Surrogate-model predictions

compound, method, remark, work of separation [J/m²]
R-3m PtCoO2(01-12) on I-42d CuInS2(110), ML-predicted r²SCAN+rVV10, this method failed a lab check: work of separation, 1.09
Ti(0001)/TaRu(101), ML-predicted r²SCAN+rVV10, -, 4.67
interface between Ta(110) and TaN-terminated TaN(10−11) (tungsten carbide type), ML-predicted r²SCAN+rVV10, "this method has passed no lab check, and failed one on pairs that react", 5.02
RuGa2(001)/NiF2(101), ML-predicted r²SCAN+rVV10, -, 1.07
Y(0001) on ZrSiO4(100) (zircon structure), ML-predicted r²SCAN+rVV10, this method failed a lab check: a work of adhesion's change between two substrates, 1.91
TiC(100)/Ni3P(100), ML-predicted r²SCAN+rVV10, -, 3.19
bcc W(110)/Lu2Si2O7(010), ML-predicted r²SCAN+rVV10, this method failed a lab check: work of separation, 1.33
Ti2AlC(0001)/PdCu3(111), ML-predicted r²SCAN+rVV10, -, 4.43
NdCd(100)/LaRh2(111), ML-predicted r²SCAN+rVV10, -, 2.85
Ni2B(110)/AlNbO4(001), ML-predicted r²SCAN+rVV10, this method failed a lab check: work of separation, 1.25
Ca3VN3(010)/Ba3As2O8(0001), ML-predicted r²SCAN+rVV10, -, 0.79
tetragonal PbTiO3(100)/LaCuO2(01-12), ML-predicted r²SCAN+rVV10, -, 1.65
TiSi2(001) [Cmcm]/Cd(10-10), ML-predicted r²SCAN+rVV10, -, 1.51
ZrTe3(10-1)/SiC2N4(110), ML-predicted r²SCAN+rVV10, this method failed a lab check: work of separation, 0.31
ThN(111)/SrS(100), ML-predicted r²SCAN+rVV10, this method failed a lab check: work of separation, 0.7
NbIr3(110)/YTaO4(001), ML-predicted r²SCAN+rVV10, this method failed a lab check: work of separation, 1.85